# Predictions of a model fitted to DFT for real and hypothetical materials

At the ML-r2SCAN level, potassium hexafluorotantalate(V) (KTaF6) [No. 148] shows an intensity of the strongest IR band of 916 km/mol.